Estimates, from a fitted model

Columns: ML-estimated enthalpy of formation from the elements [eV/atom]; ML-estimated Debye θ [kelvins]; ML-estimated thermal conductivity [W m⁻¹ K⁻¹]
ScClO: -3.34, 358, 8
KCdFe$_{3}$Br$_{9}$: -1.03, 150, 0.80
La$_{4}$Ru$_{3}$: -0.26, 161, 1.4
BaGd$_{2}$Sn$_{2}$: -0.80, 195, 1.6
Co$_{2}$SiPt: -0.41, 336, 17
Ho$_{3}$Si$_{2}$BrO$_{8}$: -3.52, 422, 2.4
F$_{2}$La: -3.91, 312, 14
Co2FeF: -0.84, 387, 28
CsI2: -1.21, 99.3, 0.57
NbBrF$_{8}$ (space group Pcca, #54): -2.23, 186, 1.0
CsTe4SO3F9: -1.80, 164, 0.65
Li2WO3: -2.25, 505, 6.7
Ca$_{2}$CdN$_{2}$ (space group I4/mmm, #139): -0.68, 399, 5.1
Na$_{10}$Eu$_{3}$Ga$_{8}$Ag$_{4}$: -0.24, 211, 17
Ru3As: -0.10, 326, 9
Na$_{4}$CdBr$_{6}$: -1.64, 170, 0.67
PtBr: -0.21, 128, 9
CdSb$_{2}$: -0.03, 175, 2.1
KCeO$_{2}$: -3.04, 361, 3.0
Au$_{4}$Br$_{7}$: -0.17, 105, 1.0
Cs$_{3}$NaLaNiCl$_{9}$: -2.17, 192, 0.62
AlIn3: -0.01, 146, 80
KSrDyWO$_{6}$: -2.96, 379, 1.6
Cr$_{2}$Se$_{5}$S: -0.54, 236, 2.2